# Values estimated by a neural network for materials that may not exist

Compound & Method & Remark & Energy of formation [eV atom⁻¹] \\
\hline
Ta$_{2}$O$_{5}$-ZnO-TiO$_{2}$ glass (21 mol% ZnO and 17.7 mol% TiO$_{2}$, balance Ta$_{2}$O$_{5}$) & ML-r²SCAN+rVV10 & a learned potential made the glass & -2.9 \\
amorphous Fe58N29Zr13 & ML-DFT-r2SCAN & a learned potential made the glass & -0.3 \\